The following values are all machine-learning estimates of the named functional's results, rather than calculations or measurements. Some random noise has been added.

The short answer is that the estimated r2SCAN meta-GGA relaxed separation work (lower of the values for leaving the impurity on the film or on the substrate) for a layer of Cd(0001) on a substrate of YTaO4(-111) (M′-fergusonite type) with 9.4 atoms/nm² of C sandwiched between them (remark: not checked against measurements) is about 0.02 J/m².
For reference, the estimated r2SCAN meta-GGA relaxed work of adhesion for the Ca(111)-on-ScB2(10-11) (aluminium diboride type) interface carrying Si at a coverage of 0.44 ML (remark: not checked against measurements) is 1.81 J/m².
For a system consisting of the W(110)-on-MoSi2(101) (molybdenum disilicide type) interface carrying a sheet density of 8.6e14 Cl atoms per cm² (remark: this method has passed no lab check, and failed one on pairs that react), the estimated r2SCAN+rVV10 impurity-modified work of separation is about 0.5 J/m².
The predicted film-substrate work of separation (including relaxation, with the impurity remaining on the surface where it is more stable) for Ni(111) deposited over a sheet density of 1.2e15 Si atoms per cm² on Hf-terminated SrHfO3(010) (orthorhombic perovskite type) (remark: not checked against measurements), using estimated r2SCAN meta-GGA, is about 1.1 J/m².
For the work of separation after relaxation for the Mo(110)/V-terminated SrVO3(001) (cubic perovskite type) interface with 8.0 atoms of N per square nanometre (remark: this method has passed no lab check, and failed one on pairs that react), the estimated r2SCAN+rVV10 value is about 0.7 J/m².
In the case of Zr-terminated ZrB2(0001) (aluminium diboride type) covered first with N at 1.30 monolayer coverage and then with Ce(001) (remark: not checked against measurements), the separation energy per unit area (after relaxation, impurity kept on the side that minimizes the energy) from estimated r2SCAN meta-GGA is 4.2 J/m².
Method: estimated r2SCAN meta-GGA; property: work of separation; structure: Cr(110) deposited over 1.3e15 atoms/cm² of F on YOF(0001) (rhombohedral oxyfluoride type) (remark: not checked against measurements); value: 0.2 J/m².
We report the estimated r2SCAN+rVV10 work of separation for Zn(0001)/TiO2(110) (rutile structure) with N at a dose of 9.1e14 cm^-2 between film and substrate (remark: this method failed a lab check: a work of adhesion's change between two substrates) as 0.15 J/m².
Within estimated r2SCAN+rVV10, the relaxed work of separation for Pb(111) on NbB(010) (CrB type) with O at 1/3 monolayer coverage trapped beneath the film (remark: this method has passed no lab check, and failed one on pairs that react) comes to 1.9 J/m².
When a layer of Ta(110) on a substrate of Sr-terminated SrHfO3(101) (orthorhombic perovskite type) with Si at an areal density of 6.0 nm^-2 sandwiched between them (remark: not checked against measurements) is treated with estimated r2SCAN meta-GGA, the work of separation after relaxation is 1.1 J/m².
For the Ni(001)/Al2O3(11-20) (corundum structure) interface with C at 0.75 monolayer coverage (remark: this method failed a lab check: a work of adhesion's change between two substrates), the work of adhesion (energy per area to part the interface into relaxed surfaces, leaving the impurity where the energy is lower) expected from estimated r2SCAN+rVV10 is 0.6 J/m².
The impurity-modified work of separation for an overlayer of Mg(0001) on MgO(001) (rock salt type) with Cl at 3.1 atoms per nm² at the buried interface (remark: not checked against measurements), according to estimated r2SCAN meta-GGA, is 0.14 J/m².
For the Pt(111)/InTaO4(-111) (wolframite type) interface with O at 4.9 atoms per nm² (remark: not checked against measurements), we find the estimated r2SCAN meta-GGA work of separation (relaxed, with the impurity staying on whichever surface gives the lower energy) to be 0.3 J/m².
